Predictions of a model fitted to DFT for materials that may not exist (not first-principles results):

With ML-r2SCAN+rVV10 with HSE06 band edges, we obtain for an I4/m XeIF7 (001)/Cmc2_1 Ca3Ti2O7 (110) heterostructure, fit 2 a valence offset (film less substrate) of -2.9 eV.

Calculations on a Pmn2_1 Ag3PS4 (110)/I-42d AgInS2 (103) heterostructure with ML-r2SCAN+rVV10 with HSE06 band edges yield a valence offset (film less substrate) of 0.0 eV.

With ML-r2SCAN+rVV10 with HSE06 band edges, we obtain for I-42m Ag2BaGeS4(110) on R-3m SrZrN2(10-14) a valence offset (film less substrate) of -0.1 eV.

Calculations on a P4/nmm BiOCl (001)/Fm-3m BaO (100) heterostructure, fit 2 with ML-r2SCAN+rVV10 with HSE06 band edges yield a valence offset (film less substrate) of -3.0 eV.

Calculations on an I4_1/a HfGeO4 (001)/Fm-3m YN (100) heterostructure with ML-r2SCAN+rVV10 with HSE06 band edges yield a valence offset (film less substrate) of -3.5 eV.

With ML-r2SCAN+rVV10 with HSE06 band edges, we obtain for an Ibam Na3AgO2 (112)/F-43m AlSb (110) heterostructure a valence offset (film less substrate) of -0.8 eV.

Calculations on a P6_3mc AlN (10-10)/I-42m Cu2CdGeSe4 (001) heterostructure with ML-r2SCAN+rVV10 with HSE06 band edges yield a valence offset (film less substrate) of -1.6 eV.

Calculations on a P6_3mc PbI2 (0001) [4H polytype]/Fd-3m Si (100) heterostructure with ML-r2SCAN+rVV10 with HSE06 band edges yield a valence offset (film less substrate) of -1.6 eV.

With ML-r2SCAN+rVV10 with HSE06 band edges, we obtain for P-4m2 InGaP2(100) [zincblende (110)] on Pmc21 AlInN2(100) [wurtzite (11-20)] a valence offset (film less substrate) of 1.1 eV.

Calculations on an I-42d CdSnP2 (110)/Pnnm PtO2 (010) heterostructure with ML-r2SCAN+rVV10 with HSE06 band edges yield a valence offset (film less substrate) of 0.6 eV.

Calculations on R-3m CdCl2(0001) on P-6m2 AlSe(0001) with ML-r2SCAN+rVV10 with HSE06 band edges yield a valence offset (film less substrate) of -3.3 eV.

With ML-r2SCAN+rVV10 with HSE06 band edges, we obtain for an I4mm Pb2ZrTiO6 (100) [perovskite (110)]/P4_2/mnm FeGa3 (001) heterostructure a valence offset (film less substrate) of -2.2 eV.

With ML-r2SCAN+rVV10 with HSE06 band edges, we obtain for a R-3c AlF3 (01-12)/P2_1/m TiS3 (001) heterostructure a valence offset (film less substrate) of -7.0 eV.

With ML-r2SCAN+rVV10 with HSE06 band edges, we obtain for an I4/mmm La2O2Te (101)/P6_3/mmc MoS2 (0001) heterostructure a valence offset (film less substrate) of 1.0 eV.

With ML-r2SCAN+rVV10 with HSE06 band edges, we obtain for a P6_3/mmc LaSeF (10-10)/I4/mmm SrO2 (001) heterostructure a valence offset (film less substrate) of 1.1 eV.

With ML-r2SCAN+rVV10 with HSE06 band edges, we obtain for an I4mm BaSrTi2O6 (110) [perovskite (100)]/P-62m CaP (10-10) heterostructure a valence offset (film less substrate) of -3.2 eV.

Calculations on a F-43m ZnTe (100)/I4/mmm Ba2SnO4 (001) heterostructure with ML-r2SCAN+rVV10 with HSE06 band edges yield a valence offset (film less substrate) of 2.4 eV.

Calculations on a R-3c PrAlO3 (11-20)/Fd-3m Ge (110) heterostructure with ML-r2SCAN+rVV10 with HSE06 band edges (remark: 4f levels left out) yield a valence offset (film less substrate) of -4.3 eV.

Calculations on a Fdd2 Sr3P4 (010)/P-4m2 InGaSb2 (100) [zincblende (110)] heterostructure with ML-r2SCAN+rVV10 with HSE06 band edges yield a valence offset (film less substrate) of -0.6 eV.

With ML-r2SCAN+rVV10 with HSE06 band edges, we obtain for a P6_3/mmc K3Sb (0001)/P-42_1m BaS3 (101) heterostructure a valence offset (film less substrate) of 1.5 eV.

With ML-r2SCAN+rVV10 with HSE06 band edges, we obtain for a Fm-3m Li2S (111)/P2_1/c As2Se3 (010) heterostructure a valence offset (film less substrate) of 0.0 eV.

With ML-r2SCAN+rVV10 with HSE06 band edges, we obtain for a Pnma Ca2Ge (001)/P3_121 Te (10-10) heterostructure a valence offset (film less substrate) of 0.1 eV.

Calculations on a R-3m RbTmS2 (10-14)/Pn-3m Cu2O (111) heterostructure, fit 2 with ML-r2SCAN+rVV10 with HSE06 band edges (remark: 4f levels left out) yield a valence offset (film less substrate) of -0.8 eV.

Calculations on an I-42d AgAlS2 (101)/F-43m InSb (110) heterostructure with ML-r2SCAN+rVV10 with HSE06 band edges yield a valence offset (film less substrate) of -1.5 eV.